Estimated by a model fitted to DFT

| crystal | system | functional | remark | result |
|---|---|---|---|---|
| monoclinic HfO2 | 1NN complex of the Ni interstitial with Ba substituting for Hf | surrogate HSE06 | shallow levels aren't counted | CBM-referenced depth of ε(+2/+1) 4.81 eV |
| α-quartz SiO2 | Ba_Si-C_Si complex | surrogate HSE06 | - | charge-conserving binding energy for Ba_Si(-2) + C_Si(0) → Ba_Si–C_Si(-2) 1.51 eV |
| zinc-blende GaAs | Ta_Ga-Ti_Ga pair | ML-estimated HSE06 | - | equilibrium binding energy at the conduction band's bottom 0.2 eV |
| wurtzite GaN | Y substituting for Ga with Li on the Ga sublattice as its nearest neighbour | estimated HSE06 | - | energy lowering upon pairing, Li_Ga(-2) + Y_Ga(0) → Li_Ga–Y_Ga(-2) 0.16 eV |